| Crystal | Symmetry | Functional | Widest gap in the phonon density of states [cm-1] |
|---|---|---|---|
| Al3Ni5ScTi | Amm2 | ML-r2SCAN | 13 |
| Al2O2Y5 | C2/m | ML-r2SCAN+U | 41 |
| FeO6SnTi | P2 | ML-r2SCAN+U | 6 |
| TlIn2Sb3F18 | P21/c | ML-r2SCAN | 35 |
| AsMnS | P21/c | ML-r2SCAN | 15 |
| Cl6Hg3Se2Zr | P21/c | ML-r2SCAN+rVV10 | 28 |
| FeO12Ru2Sr6 | C2/m | ML-r2SCAN+U | 36 |
| Ni7PtSi8 | P-1 | ML-r2SCAN | 10 |
| LuMoO4Cl | P-1 | ML-r2SCAN | 318 |
| Fe3Sc2Si | P63/mmc | ML-r2SCAN | 7 |
| Nd4OSe6Zn | P63mc | ML-r2SCAN | 120 |
| In2O6ZnZr | R3 | ML-r2SCAN | 29 |